triclinic C19H13N3 (space group P-1, triclinic)
functional: ML-r2SCAN+rVV10
electron effective mass: 5 m_e

trigonal Zn2SeS (space group P3m1, trigonal)
functional: ML-r2SCAN
electron effective mass: 0.17 m_e

tetragonal Pb2BeSi2O7 (space group P-421m, tetragonal)
functional: ML-r2SCAN
electron effective mass: 0.6 m_e

orthorhombic TaNb2Si4PN12 (space group C222, orthorhombic)
functional: ML-r2SCAN
electron effective mass: 0.8 m_e

Rb3TlSi4O12 (space group Pm-3m)
functional: ML-r2SCAN+U
electron effective mass: 0.9 m_e

monoclinic Cs3Ba2NbSe6 (space group C2/m, monoclinic)
functional: ML-r2SCAN+rVV10
electron effective mass: 1.1 m_e

monoclinic Na2CeNiBr6F2 (space group P21, monoclinic)
functional: ML-r2SCAN+U
electron effective mass: 45 m_e

orthorhombic H3TaO4 (space group Pnma, orthorhombic)
functional: ML-r2SCAN
electron effective mass: 1.3 m_e

monoclinic TcBr2F2 (space group P2/c, monoclinic)
functional: ML-r2SCAN+rVV10
electron effective mass: 11 m_e

monoclinic NiPa2O6 (space group C2/c, monoclinic)
functional: ML-r2SCAN+U
electron effective mass: 12 m_e

monoclinic Cs3AuF6 (space group P21/c, monoclinic)
functional: ML-r2SCAN
electron effective mass: 11 m_e

YPS4 (space group P21/c)
functional: ML-r2SCAN+rVV10
electron effective mass: 1.1 m_e